Machine-learning estimates for known or invented materials (not calculations):

[ML-r2SCAN meta-GGA] tetragonal ZrNb₃Zn (P4mm): volume per atom = 18.3 Å³ per atom
[ML-r2SCAN meta-GGA] orthorhombic Cr₄AuGaO (Cmcm): Q_LSP (−ε′/ε″) at 633 nm = 0.03
[ML-r2SCAN meta-GGA] orthorhombic sodium pentasulfide (P2₁2₁2₁): r2SCAN-calculated gap in the absence of spin-orbit effects = 1.94 eV
[ML-r2SCAN+rVV10 with HSE06 band edges] ScB₂(101̄1)/Rb₂ZnCl₄(010) interface (remark: this method failed a lab check): Schottky barrier height for holes = 4.67 eV
[ML-r2SCAN meta-GGA] orthorhombic ZrMo₃Ge₄ (Pmm2): modulus of hydrostatic compression = 180 GPa
[ML-r2SCAN meta-GGA] monoclinic La₂MnZrO₆ (P2₁/c): minimal lattice thermal conductivity (k_min) = 1.21 W/mK
[ML-r2SCAN meta-GGA] monoclinic Ca₅Mn₂CuAs₄O₁₉ (P2₁): stiffness matrix element C12 = 61 GPa
[ML-r2SCAN+U] orthorhombic Sn₂TiO₄ (Pbca): vibrational Helmholtz free energy at 50 K = 55.7 meV/atom
[ML-r2SCAN meta-GGA] orthorhombic CdB₅S₇F₃ (Cmc2₁): largest longitudinal component of the piezoelectric stress tensor in any direction = 0.21 C m⁻²
[ML-r2SCAN meta-GGA] monoclinic Li₃PaSn₂Se₆ (C2/m), 300 K: thermal diffusivity of the lattice = 0.56 mm²/s
[ML-HSE06 hybrid DFT] orthorhombic CsCaIBr₂ (Pnma): sub-bandgap reflectance = 0.072
[ML-r2SCAN meta-GGA] K3GaV2O8 (C2): total infrared absorption intensity = 8104 km/mol